These notes report only estimates from a machine-learned model of what the named methods would give, not calculations or measurements. Some random noise has been added.

In the estimated r2SCAN description of Fe(110) bonded to fluorite-type SrF2(111) with P at a coverage of 1/3 ML in between (remark: not checked against measurements), the relaxed work of separation (cost per unit area of detaching the film, with the impurity on the more favourable face) is about 0.0 J/m2.
According to estimated r2SCAN, the separation energy per unit area (after relaxation, impurity kept on the side that minimizes the energy) for Cd(0001) deposited over an amount of Cl equivalent to 1.06 ML on V-ended SrVO3(001) (cubic perovskite structure) (remark: not checked against measurements) equals about 0.8 J/m².
As for Au(111) on MnP-type PdSi(111) with Cr at an areal density of 13.5 nm^-2 where the two meet (remark: this method has passed no lab check, and failed one on pairs that react), the relaxed separation energy per unit area with estimated r2SCAN+rVV10 comes out at 3.5 J/m².
Within estimated r2SCAN, the relaxed work of separation (cost per unit area of detaching the film, with the impurity on the more favourable face) for W2C(111) (ζ-Fe2N structure) covered first with 3.1 S atoms per square nanometre and then with Sn(100) (remark: not checked against measurements) comes to 0.96 J/m².
As for the interface between Al(111) and CrB-type TaB(111) containing an amount of P equivalent to 0.29 ML (remark: not checked against measurements), the relaxed work of separation (cost per unit area of detaching the film, with the impurity on the more favourable face) with estimated r2SCAN comes out at about 1.52 J/m2.
